Within ML-r2SCAN+rVV10, C12H34Gd2N2O26P4 in P-1 is found to have a compression modulus of 32 GPa.
Within ML-r2SCAN+rVV10, glassy Si-Al-O-N (cation ratio Si:Al = 70:30, N/(N+O) = 0.14) (remark: a learned potential made the glass) is found to have an energy of formation of -2.7 eV per atom.
Sc9Cu6ReTe4 (scandium copper rhenium telluride) in Imm2 was studied in ML-r2SCAN+rVV10, where its E_form equals -0.6 eV per atom.
Within ML-HSE, Ba5CaS6 in C2/m is found to have an electronic dielectric constant of 4.4.
Ag2RhAuS4 (silver rhodium gold sulfide) in C2 was studied in ML-r2SCAN+rVV10, where its direction-averaged phonon thermal conductivity of the isotopically pure crystal at 300 K from the Boltzmann transport equation with r2SCAN equals 2.8 W m⁻¹ K⁻¹.
Within ML-r²SCAN, the (0001) facet of Mn-Cr-Co compound MnCrCo6 in P-3m1 is found to have a surface energy γ of 2.3 J m-2.
the ZnSSe (Se fraction 0.5625)–AlGaAs (Al fraction 0.625) heterointerface, strained to GaAs (001) was studied in ML-HSE06+SOC (remark: this method failed a lab check), where its valence band offset (ZnS0.4375Se0.5625 relative to Al0.625Ga0.375As) equals -0.8 eV.
glassy In–As–S (28 at.% In, 51 at.% As and 21 at.% S) was studied in ML-r2SCAN with HSE06's shift (remark: a learned potential made the glass; this method failed a lab check), where its estimated optical gap E_opt from Tauc extrapolation equals 0.8 eV.